Machine-learning estimates, not calculations

Compound, Theory, Work of separation [J/m2]
Fd-3m NdPt2(111) on Im-3m Ta(111), estimated r²SCAN+rVV10, 4.02
Pm-3m Ni3Si(100) on I4/mmm HfH2(101), estimated r²SCAN+rVV10, 3.91